Estimates, from a fitted model

Columns: ML-estimated heat of formation [eV/at.]; ML-estimated bulk modulus [gigapascals]; ML-estimated average atomic volume [Å³]
beryllium arsenide -0.28 83 14.31
Al1 Br1 O1 -2.54 36.7 18.42
Al1 Cl6 Rb3 [C2/c, monoclinic] -2.18 15.6 30.6
K2NaErCl6 -2.42 20.3 28.2
F4 Nd1 Tl1 -3.46 55 17.08
Fe2.78Al0.11O3.5Ta0.5 -1.79 171 10.78
Fe2Hg 0.18 114 14.72
Hf1 Nb1 -0.07 127 20.0